Rough figures, taken from calculations and perturbed at random

Formula & System & Theory & Ε(+2/0) referenced to the valence band edge [eV] \\
\hline
CuAu-I ordered InGaAs2 & nearest-neighbour configuration of a single Sn atom replacing In and a vacancy left by a missing As atom, an ordered alloy & approximate HSE06 & 0.48 \\